Calculated results with some random noise added

formula, system, method, remark, charge-conserving binding energy for F_i(-1) + H_i(+1) → F_i–H_i(0) [eV]
monoclinic HfO2, complex of a F interstitial and interstitial H, approximate HSE06, F_i–H_i can rearrange into a lower defect; F_i can rearrange into a lower defect, 0.46